Surrogate-model predictions for known or invented materials.

CsCl-type NdZn(100)/tetragonal Rb₂CaH₄(001) by ML-r2SCAN+rVV10 with HSE06 band edges (remark: this method failed a lab check; 4f levels left out) -> electron barrier 0.86 eV
cubic TiN(100)/hexagonal WS₂(0001) by ML-r2SCAN+rVV10 with HSE06 band edges (remark: this method failed a lab check) -> electron barrier 0.26 eV